Machine-learning estimates, not calculations

1. Ca(111) on a Li(100) substrate: estimated r2SCAN+rVV10 separation work 0.87 J/m^2
2. Pm-3m BaNbO3(100) on P4mm PbTiO3(100): estimated r2SCAN+rVV10 (remark: this method failed a lab check: work of separation) separation work 2.88 J/m^2
3. Pt2Si(112) on a MgCu2(110) substrate: estimated r2SCAN+rVV10 separation work 3.32 J/m^2
4. YZn(110) on a TbZn(111) substrate: estimated r2SCAN+rVV10 separation work 2.34 J/m^2
5. Pm-3m CsBr(110) on I4/mmm CsAuCl3(112): estimated r2SCAN+rVV10 separation work 0.19 J/m^2
6. Sr3SnO(110) on a Ru2B3(10-10) substrate: estimated r2SCAN+rVV10 separation work 1.67 J/m^2
7. Pm-3m Ca3PN(100) on Imm2 SrSi6N8(100): estimated r2SCAN+rVV10 separation work 2.79 J/m^2
8. P6/mmm VB2(10-11) on Cmcm YGe(001): estimated r2SCAN+rVV10 separation work 2.51 J/m^2
9. fcc Co(100) on a K3Sb(0001) substrate: estimated r2SCAN+rVV10 (remark: this method failed a lab check: work of separation) separation work 0.53 J/m^2
10. Fm-3m Fe3Si(110) on P63/mmc Hf2S(0001): estimated r2SCAN+rVV10 separation work 3.94 J/m^2
11. Ta3AlC2(0001) on a K3Bi(0001) substrate: estimated r2SCAN+rVV10 (remark: this method failed a lab check: work of separation) separation work 0.89 J/m^2
12. Bi2Ru2O7(111) on a Mg2Sn(111) substrate: estimated r2SCAN+rVV10 (remark: this method failed a lab check: work of separation) separation work 1.84 J/m^2
13. MoSe2(0001) on a HfS2(0001) substrate: estimated r2SCAN+rVV10 separation work 0.31 J/m^2
14. IrO2(110) on a PdS(001) substrate: estimated r2SCAN+rVV10 (remark: this method failed a lab check: work of separation) separation work 1.29 J/m^2
15. bcc W(111) on a CoSn2(110) substrate: estimated r2SCAN+rVV10 separation work 3.9 J/m^2
16. TiAlN2(001) [rock salt (100)] on an InSe(0001) (P63/mmc) substrate: estimated r2SCAN+rVV10 (remark: this method failed a lab check: work of separation) separation work 0.83 J/m^2
17. P-3m1 TiSe2(0001) on F-43m GaSb(100): estimated r2SCAN+rVV10 (remark: this method failed a lab check: work of separation) separation work 0.42 J/m^2
18. Ti8C5(01-15) on a HoRh(100) substrate: estimated r2SCAN+rVV10 separation work 3.96 J/m^2
19. Mg(0001) on a Cu3Au(110) substrate: estimated r2SCAN+rVV10 separation work 2.34 J/m^2
20. Sn(110) on a Ca2PI(10-14) substrate: estimated r2SCAN+rVV10 (remark: this method failed a lab check: work of separation) separation work 0.72 J/m^2
21. TiW(100) [bcc (100)] on a CaCd2P2(0001) substrate: estimated r2SCAN+rVV10 (remark: this method failed a lab check: work of separation) separation work 2.15 J/m^2
22. TiO(001) on a Mo5Ge3(101) substrate: estimated r2SCAN+rVV10 separation work 2.71 J/m^2
23. LaRh2(110) on a KErTe2(10-14) substrate: estimated r2SCAN+rVV10 (remark: this method failed a lab check: work of separation) separation work 1.41 J/m^2
24. Cmcm CaTi2O4(010) on Fmmm Cs2P3(001): estimated r2SCAN+rVV10 (remark: this method failed a lab check: work of separation) separation work 0.34 J/m^2